Machine-learning estimates, not calculations

Q: What does ML-predicted r2SCAN meta-GGA give for palladium hopping between interstitial positions in diamond-cubic carbon (q = +2)?
A: The migration barrier is 3.22 eV.

Q: What does ML-estimated HSE06 hybrid DFT give for cobalt hopping between interstitial positions in corundum alumina (q = 0)?
A: The migration barrier is 1.72 eV.

Task: estimate the estimated r2SCAN meta-GGA result for molybdenum hopping between interstitial positions in zincblende gallium phosphide (q = 0).
Answer: migration barrier 1.33 eV

Task: estimate the ML-r2SCAN meta-GGA result for boron hopping between interstitial positions in zircon-type hafnium silicate (q = +1).
Answer: migration barrier 1.1 eV

Task: estimate the surrogate r2SCAN meta-GGA result for Co migration by the interstitial mechanism in ZnS [F-43m] (zinc-blende, charge 0).
Answer: migration barrier 0.41 eV

Q: What does surrogate r2SCAN meta-GGA give for Co migration by the interstitial mechanism in Sc2O3 [Ia-3] (bixbyite, charge +2)?
A: The migration barrier is 1.3 eV.

Task: estimate the estimated r2SCAN meta-GGA result for zinc hopping between interstitial positions in ordered zincblende In0.5Ga0.5As (q = 0).
Answer: migration barrier 0.57 eV

Task: estimate the estimated r2SCAN meta-GGA result for the antimony–vacancy pair moving on the calcium sublattice in fluorite-type calcium fluoride (q = +1).
Answer: migration barrier 2.72 eV